Within ML-DFT-r2SCAN, a neutral missing P atom (v_P) in ordered Al0.25Ga0.75P (P-43m) (P-rich) is found to have a Δμ_tot of 0.99 μ_B.
A neutral Tm vacancy in TmTa7O19 (P-6c2) (Tm-rich) was studied in ML-DFT-r2SCAN (remark: 4f moments left out), where its Δμ_tot equals 1.02 μ_B.
A neutral missing O atom (v_O) in FeMn3Al4O12 (Im-3) (O-rich) was studied in ML-r2SCAN+U, where its Δμ_tot equals 0.07 μ_B.
A neutral missing S atom (v_S) in MgSnS3 (Pnma) (S-rich) was studied in ML-DFT-r2SCAN, where its Δμ_tot equals 0.00 μ_B.
Within ML-DFT-r2SCAN, a neutral Ni vacancy in SiNi4B4PbO14 (R3m) (Ni-rich) is found to have a Δμ_tot of 1.33 μ_B.
A neutral missing Sb atom (v_Sb) in YNi2Sb2 (P4/nmm) (Sb-rich) was studied in ML-DFT-r2SCAN, where its Δμ_tot equals 0.00 μ_B.
Within ML-DFT-r2SCAN, a neutral missing Ir atom (v_Ir) in IrAu (Pm-3m) (Ir-rich) is found to have a Δμ_tot of 0.00 μ_B.
Within ML-r2SCAN+rVV10, a neutral Ba vacancy in Ba2Ag2Te3 (C2/m) (Ba-rich) is found to have a Δμ_tot of 0.00 μ_B.
A neutral missing Zr atom (Va_Zr) in ZrVGe (I4/mmm) (Zr-rich) was studied in ML-DFT-r2SCAN, where its Δμ_tot equals 0.00 μ_B.
Within ML-r2SCAN+rVV10, a neutral missing S atom (v_S) in Zn3Ga3Te4S2 (C2) (S-rich) is found to have a Δμ_tot of 0.00 μ_B.
A neutral missing S atom (v_S) in Bi3ScS6 (R-3) (S-rich) was studied in ML-r2SCAN+rVV10, where its Δμ_tot equals -0.01 μ_B.
Within ML-DFT-r2SCAN, a neutral missing Al atom (v_Al) in Al2B25 (P-4n2) (Al-rich) is found to have a Δμ_tot of -0.03 μ_B.